Machine-learned estimates follow: all values approximate what the named method would give, and none is a calculation or measurement. Some random noise has been added.

If you need the binding energy (energy cost of separating the pair) for neutral pair from neutral constituents for As on C's site next to B on Si's site in 3C-SiC (F-43m), ML-predicted HSE06 gives about 3.5 eV.
At the ML-predicted r2SCAN+rVV10 level, the relaxed adhesion energy (work per area to split the interface, minimized over which surface keeps the impurity) for an interface holding an amount of chlorine equivalent to 1.17 ML between Na(110) and B-terminated ZrB2(0001) (remark: this method has passed no lab check, and failed one on pairs that react) is 1.8 J/m^2.
Evaluating the best-site segregation energy (interface minus semiconductor interior) for an interface between ZrCu5 and Si(111) containing a substitutional sulfur atom (remark: an idealized interface) with ML-predicted r²SCAN gives -2.5 eV.
In the case of the Pt–Re complex (Pt$_{\mathrm{Ge}}$–Re$_{\mathrm{Ge}}$) in zinc blende Si$_{0.5}$Ge$_{0.5}$ (modeled as an ordered alloy), the binding energy (positive if they attract) (between neutral defects) from ML-predicted HSE06 is 0.2 eV.
The predicted pairing energy (neutral pair from neutral constituents, energy cost of separating the pair) for a Co interstitial defect paired with a Ba substitutional on Al in AlAs, using ML-predicted HSE06, is 1.68 eV.
For silver at an interstitial site at the buried interface of La-covered Si(111) (remark: an idealized interface), ML-predicted r²SCAN gives the solute segregation energy (energy with the dopant at its preferred interface site less that with it in the semiconductor) as about -2.9 eV.
